Neural-network predictions for materials that may not exist:

With ML-DD-r2SCANH with spin-orbit coupling, we obtain for Li$_3$Zn$_4$SbS$_8$ (space group P-4) a predicted E$_g$ of 2.42 eV.